Predictions of a model fitted to DFT for real and hypothetical materials.

the hexagonal Ti(10-10)/tetragonal CdSiAs2(110) interface was studied in ML-r2SCAN+rVV10 (remark: this method failed a lab check), where its work of separation equals 3.2 J m-2. Within ML-r2SCAN+rVV10 with HSE06 band edges, Fm-3m NaI(100) on Fm-3m Rb2TeCl6(100) is found to have a valence-band edge of NaI above that of Rb2TeCl6 of 0.4 eV.